| compound | theory | remark | hole barrier from the first layer into the second [eV] |
|---|---|---|---|
| AlGaSb (25% Al)–InAlAs (75% In) heterointerface, (110) orientation, at the in-plane lattice constant of InAs | ML-HSE06+SOC | this method failed a lab check | 0.63 |
| InAs0.375P0.625/Zn0.375Mg0.625Se0.75Te0.25 on In0.49Ga0.51As(110) | ML-HSE06+SOC | this method failed a lab check | 0.81 |
| ZnCdSe (50% Zn)–In0.0625Al0.5625Ga0.375As0.4375Sb0.5625 heterointerface, (001) orientation, at the in-plane lattice constant of InP | ML-HSE06+SOC | this method failed a lab check | -1.16 |
| AlGaAs (25% Al)–Al0.25Ga0.75As0.875P0.125 heterointerface, (001) orientation, at the in-plane lattice constant of GaAs | ML-HSE06+SOC | this method failed a lab check | 0.04 |
| In0.3125Ga0.6875As/In0.375Ga0.625P on Al0.1875Ga0.8125P(001) | ML-HSE06+SOC | this method failed a lab check | 0.67 |
| SiGe (90.625% Ge)–SiGe (53.125% Ge) heterointerface, (110) orientation, at the in-plane lattice constant of Si0.5Ge0.5 | ML-HSE06+SOC | this method failed a lab check | 0.40 |
| Al0.5625Ga0.4375As0.4375Sb0.5625–AlSb heterointerface, (001) orientation, at the in-plane lattice constant of InP | ML-HSE06+SOC | this method failed a lab check | -0.21 |
| In0.125Al0.875P0.25Sb0.75/Al0.5625Ga0.4375As0.25Sb0.75 on InP(001) | ML-HSE06+SOC | this method failed a lab check | -0.17 |
| MgZnO (37.5% Mg)–InGaN (18.75% In) heterointerface, (0001) orientation, at the in-plane lattice constant of GaN | ML-HSE06+SOC | this method failed a lab check | -0.46 |
| Al0.6875Ga0.3125As0.4375Sb0.5625–InAlAs (62.5% In) heterointerface, (001) orientation, at the in-plane lattice constant of GaAs0.25Sb0.75 | ML-HSE06+SOC | this method failed a lab check | 0.30 |
| In0.5625Ga0.4375As/AlAs on GaSb(001) | ML-HSE06+SOC | this method failed a lab check | 0.33 |
| InGaP (87.5% In)–AlAs heterointerface, (110) orientation, at the in-plane lattice constant of InP | ML-HSE06+SOC | this method failed a lab check | -0.03 |
| GaN/In0.125Al0.6875Ga0.1875N on AlN(0001) | ML-HSE06+SOC | this method failed a lab check | 0.35 |
| Hg0.125Zn0.8125Mg0.0625Se–ZnSeTe (12.5% Te) heterointerface, (110) orientation, at the in-plane lattice constant of GaAs | ML-HSE06+SOC | this method failed a lab check | -0.13 |
| InAsSb (50% Sb)–In0.9375Ga0.0625As0.8125P0.1875 heterointerface, (001) orientation, at the in-plane lattice constant of GaSb | ML-HSE06+SOC | this method failed a lab check | 0.50 |
| Ge–ZnCdS (37.5% Zn) heterointerface, (001) orientation, at the in-plane lattice constant of GaAs | ML-HSE06+SOC | this method failed a lab check | 1.97 |
| HgMgTe (12.5% Hg)–ZnMgTe (18.75% Zn) heterointerface, (110) orientation, at the in-plane lattice constant of MgSe0.3125Te0.6875 | ML-HSE06+SOC | this method failed a lab check | 0.10 |
| InGaP (87.5% In)–In0.25Ga0.75Sb0.5625P0.4375 heterointerface, (001) orientation, at the in-plane lattice constant of AlAs0.8125P0.1875 | ML-HSE06+SOC | this method failed a lab check | -0.89 |
| In0.4375Al0.5625As0.25Sb0.75–HgCdSe (31.25% Hg) heterointerface, (110) orientation, at the in-plane lattice constant of In0.125Al0.875Sb | ML-HSE06+SOC | this method failed a lab check | 0.84 |
| GaSb–In0.4375Al0.5625As0.5Sb0.5 heterointerface, (110) orientation, at the in-plane lattice constant of Al0.6875Ga0.3125Sb | ML-HSE06+SOC | this method failed a lab check | 0.51 |
| AlGaAs (6.25% Al)–HgMgS (25% Hg) heterointerface, (110) orientation, at the in-plane lattice constant of Ge | ML-HSE06+SOC | this method failed a lab check | 1.81 |
| ZnMgSe (93.75% Zn)–ZnCdS (50% Zn) heterointerface, (110) orientation, at the in-plane lattice constant of Ge | ML-HSE06+SOC | this method failed a lab check | 0.56 |
| InGaAs (87.5% In)–In0.8125Ga0.1875As0.5P0.5 heterointerface, (001) orientation, at the in-plane lattice constant of In0.375Al0.625Sb | ML-HSE06+SOC | this method failed a lab check | 0.05 |
| In0.8125Ga0.1875As0.5P0.5/In0.5Al0.125Ga0.375As on GaSb(110) | ML-HSE06+SOC | this method failed a lab check | -0.13 |
| InGaAs (81.25% In)–InGaSb (18.75% In) heterointerface, (001) orientation, at the in-plane lattice constant of In0.875Al0.125As | ML-HSE06+SOC | this method failed a lab check | -0.72 |
| InAlN (12.5% In)–AlGaN (6.25% Al) heterointerface, (10−10) orientation, at the in-plane lattice constant of Al0.1875Ga0.8125N | ML-HSE06+SOC | this method failed a lab check | -0.45 |
| Hg0.6875Cd0.0625Mg0.25S0.6875Te0.3125–ZnMgTe (37.5% Zn) heterointerface, (001) orientation, at the in-plane lattice constant of InP | ML-HSE06+SOC | this method failed a lab check | -0.16 |
| AlAsP (93.75% P)–InAlAs (31.25% In) heterointerface, (001) orientation, at the in-plane lattice constant of AlAs0.5625Sb0.4375 | ML-HSE06+SOC | this method failed a lab check | -0.27 |
| In0.25Ga0.75As0.3125Sb0.6875–In0.625Ga0.375As0.9375P0.0625 heterointerface, (001) orientation, at the in-plane lattice constant of InAs | ML-HSE06+SOC | this method failed a lab check | 0.36 |
| In0.1875Al0.8125As/In0.875Ga0.125As on AlSb(001) | ML-HSE06+SOC | this method failed a lab check | -0.18 |
| InAsP (43.75% P)–In0.9375Al0.0625As0.75P0.25 heterointerface, (001) orientation, at the in-plane lattice constant of InP | ML-HSE06+SOC | this method failed a lab check | -0.06 |
| AlGaSb (43.75% Al)–In0.0625Al0.9375As0.625Sb0.375 heterointerface, (001) orientation, at the in-plane lattice constant of GaSb | ML-HSE06+SOC | this method failed a lab check | 0.40 |